{"compound": "VAg/amorphous HfO2 interface", "method": "ML-r2SCAN", "remark": "a learned potential made the glass", "unrelaxed work of separation [J/m²]": 1.00}
{"compound": "crystalline Nb3TaN4/amorphous HfO2 interface", "method": "ML-r2SCAN", "remark": "a learned potential made the glass", "unrelaxed work of separation [J/m²]": 1.89}
{"compound": "Al3Nb on amorphous Al2O3", "method": "ML-r2SCAN", "remark": "a learned potential made the glass", "unrelaxed work of separation [J/m²]": 1.51}
{"compound": "V3Hf/amorphous ZrO2 interface", "method": "ML-r2SCAN", "remark": "a learned potential made the glass", "unrelaxed work of separation [J/m²]": 4.22}
{"compound": "crystalline Tc3HfN4 on amorphous ZrO2 with 4.5 O/nm² between them", "method": "ML-r2SCAN", "remark": "a learned potential made the glass", "unrelaxed work of separation [J/m²]": 4.19}
{"compound": "Os3Hf/amorphous HfSiO4 interface", "method": "ML-r2SCAN", "remark": "a learned potential made the glass", "unrelaxed work of separation [J/m²]": 2.08}
{"compound": "largely disordered Co3Lu/amorphous HfO2 interface", "method": "ML-r2SCAN", "remark": "a learned potential made the glass", "unrelaxed work of separation [J/m²]": 3.67}
{"compound": "CdAl on amorphous Al2O3", "method": "ML-r2SCAN", "remark": "a learned potential made the glass", "unrelaxed work of separation [J/m²]": 1.08}
{"compound": "crystalline Mo3ZrC4/amorphous SiO2 interface", "method": "ML-r2SCAN", "remark": "a learned potential made the glass", "unrelaxed work of separation [J/m²]": 0.78}
{"compound": "LiW on amorphous HfSiO4", "method": "ML-r2SCAN", "remark": "a learned potential made the glass", "unrelaxed work of separation [J/m²]": 2.08}
{"compound": "Hf3Mo on amorphous Al2O3 with 4.5 O/nm² between them", "method": "ML-r2SCAN", "remark": "a learned potential made the glass", "unrelaxed work of separation [J/m²]": 2.96}
{"compound": "IrZn/amorphous SiO2 interface", "method": "ML-r2SCAN", "remark": "a learned potential made the glass", "unrelaxed work of separation [J/m²]": 0.43}
{"compound": "largely disordered Ca3Sc/amorphous HfO2 interface", "method": "ML-r2SCAN", "remark": "a learned potential made the glass", "unrelaxed work of separation [J/m²]": 3.51}
{"compound": "Sr3Fe/amorphous HfO2 interface, with 2 O/nm² at the interface", "method": "ML-r2SCAN", "remark": "a learned potential made the glass", "unrelaxed work of separation [J/m²]": 2.71}
{"compound": "Pt3Sr on amorphous Al2O3", "method": "ML-r2SCAN", "remark": "a learned potential made the glass", "unrelaxed work of separation [J/m²]": 1.54}
{"compound": "crystalline Hf3TaN4/amorphous HfO2 interface", "method": "ML-r2SCAN", "remark": "a learned potential made the glass", "unrelaxed work of separation [J/m²]": 1.41}
{"compound": "largely disordered W3Ba on amorphous Al2O3", "method": "ML-r2SCAN", "remark": "a learned potential made the glass", "unrelaxed work of separation [J/m²]": 2.76}
{"compound": "crystalline HfN/amorphous HfO2 interface", "method": "ML-r2SCAN", "remark": "a learned potential made the glass", "unrelaxed work of separation [J/m²]": 2.78}
{"compound": "Zn3Os/amorphous ZrO2 interface", "method": "ML-r2SCAN", "remark": "a learned potential made the glass", "unrelaxed work of separation [J/m²]": 1.14}
{"compound": "crystalline NbC/amorphous SiO2 interface", "method": "ML-r2SCAN", "remark": "a learned potential made the glass", "unrelaxed work of separation [J/m²]": 0.87}
{"compound": "largely disordered BaLa/amorphous ZrO2 interface", "method": "ML-r2SCAN", "remark": "a learned potential made the glass", "unrelaxed work of separation [J/m²]": 3.67}
{"compound": "OsLu on amorphous Al2O3 with 4.5 O/nm² between them", "method": "ML-r2SCAN", "remark": "a learned potential made the glass", "unrelaxed work of separation [J/m²]": 3.25}
{"compound": "crystalline Ir3Zr/amorphous Al2O3 interface, with 4.5 O/nm² at the interface", "method": "ML-r2SCAN", "remark": "a learned potential made the glass", "unrelaxed work of separation [J/m²]": 2.98}
{"compound": "AuCa/amorphous Al2O3 interface, with 4.5 O/nm² at the interface", "method": "ML-r2SCAN", "remark": "a learned potential made the glass", "unrelaxed work of separation [J/m²]": 2.55}
{"compound": "crystalline WYN2/amorphous HfSiO4 interface", "method": "ML-r2SCAN", "remark": "a learned potential made the glass", "unrelaxed work of separation [J/m²]": 1.57}
{"compound": "crystalline Ti3AlN4 on amorphous HfSiO4 with 7 O/nm² between them", "method": "ML-r2SCAN", "remark": "a learned potential made the glass", "unrelaxed work of separation [J/m²]": 3.47}
{"compound": "Fe3Cr/amorphous SiO2 interface", "method": "ML-r2SCAN", "remark": "a learned potential made the glass", "unrelaxed work of separation [J/m²]": 1.58}
{"compound": "crystalline Hf3NbC4/amorphous Al2O3 interface", "method": "ML-r2SCAN", "remark": "a learned potential made the glass", "unrelaxed work of separation [J/m²]": 1.36}
{"compound": "crystalline NbYC2/amorphous Al2O3 interface", "method": "ML-r2SCAN", "remark": "a learned potential made the glass", "unrelaxed work of separation [J/m²]": 2.58}
{"compound": "Au3La/amorphous Al2O3 interface", "method": "ML-r2SCAN", "remark": "a learned potential made the glass", "unrelaxed work of separation [J/m²]": 1.70}
{"compound": "ZrBa/amorphous HfO2 interface", "method": "ML-r2SCAN", "remark": "a learned potential made the glass", "unrelaxed work of separation [J/m²]": 2.45}
{"compound": "crystalline IrW/amorphous Al2O3 interface, with 2 O/nm² at the interface", "method": "ML-r2SCAN", "remark": "a learned potential made the glass", "unrelaxed work of separation [J/m²]": 2.23}